Rough figures, taken from calculations and perturbed at random

{"formula": "HfO2", "sg": "Pca21", "case": "C on O's site next to N on O's site", "xc": "approximate HSE06 hybrid DFT", "transition level above valence band (+3/+1) [eV]": 3.31}